Formula, Symmetry, System, Theory, Remark, Result
Mg6ReO8, Fm-3m, -, ML-hybrid DFT (HSE06), -, predicted band gap 2.9 eV
crystalline Ir3Pt on amorphous Al2O3, -, -, ML-DFT (r2SCAN), a learned potential made the glass; this method failed a lab check, gate electrode EWF 5.5 eV
La3SbO3, C2/m, Se-for-Sb substitution (Se_Sb), ML-r²SCAN with HSE06 band edges, further charges may be stable, charge-state transition level (+/0) referenced to the VBM 0.7 eV
orthorhombic zirconium monosilicide (010)/cubic HfPdSn(100), -, -, ML-r²SCAN+rVV10, this method failed a lab check, interface separation energy 2.4 J/m2
ZrCuSn2, P4/nmm, -, ML-DFT (r2SCAN), -, shear modulus μ 49 GPa
SnRhNpO6, P-31c, -, ML-r²SCAN+U, -, predicted band gap 0.8 eV
"Si-Al-O-N glass (cation ratio Si:Al = 54:46, N/(N+O) = 0.4)", -, -, ML-DFT (r2SCAN), a learned potential made the glass, DC dielectric constant 8
"Al-Si-Ti-O-N glass (cation ratio Al:Si:Ti = 55:35:10, N/(N+O) = 0.21)", -, -, ML-DFT (r2SCAN), a learned potential made the glass, formation energy -2.6 eV per atom
Li2SrAl2O2N2(101), P4_2/m, -, ML-DFT (r2SCAN), -, ionisation energy 3.5 eV
Dy(SeO3)Br, Pnma, "Br and O on each other's sites, charge: 0", ML-DFT (r2SCAN), -, close anti-site pair energy 3.3 eV
Zr3O5(SO3), P2_1/c, "(010) surface, from the bulk band edges", ML-DFT (r2SCAN), -, ionisation energy 7.0 eV
ordered GaSe0.8S0.2, R32, -, ML-DFT (r2SCAN), -, static dielectric constant κ 9
double perovskite La2ZnPtO6, -, Ca-for-La substitution (Ca_La), ML-r²SCAN with HSE06 band edges, further charges may be stable, charge-state transition level (0/-) referenced to the VBM 0.4 eV
amorphous Si78Ge19Mg3 oxynitride with 55% N, -, -, ML-r²SCAN+rVV10, a learned potential made the glass, formation energy -1.6 eV per atom
monolayer zirconium triselenide/zirconium ditelluride interface, -, -, ML-r²SCAN+rVV10 with HSE06 band edges, this method failed a lab check, electron injection barrier 0.5 eV
Zr3Cr4W2N4, P2_1/m, -, ML-DFT (r2SCAN), -, electron-phonon resistivity at 300 K 58 μΩ-cm
a-ZrO2 with a Mg3Au overlayer, -, -, ML-DFT (r2SCAN), a learned potential made the glass, work per unit area to separate the interface without relaxation 2.0 J/m2
TaNiGa(10-10), P6_3/mmc, -, ML-DFT (r2SCAN), -, work function φ 5.0 eV
MnSbF5, Cc, -, ML-DFT (r2SCAN), -, conduction-band effective mass 1.3 m0
Mg2HgN, P63/mmc, (0001) surface, an ML model of the study of adsorption in HSE06+D4 (starting from r²SCAN's structures), -, adsorption energy ΔE_O calculated with HSE06+D4 -0.9 eV
Dy7Be7NbSi7Sn3Ru7, P21/m, -, ML-DFT (r2SCAN), 4f levels left out, predicted band gap 0.0 eV
tin(II) telluride, Pnma, N-for-Te substitution (N_Te), ML-r²SCAN+rVV10 with HSE06 band edges, further charges may be stable, charge-state transition level (0/-) referenced to the VBM 0.0 eV
ScPt3/AlGaN2(10-10) contact, -, -, ML-r²SCAN with HSE06 band edges, this method failed a lab check, electron injection barrier 2.0 eV
KCuFe2O4, P-6m2, -, ML-r²SCAN+U, -, formation energy -1.5 eV per atom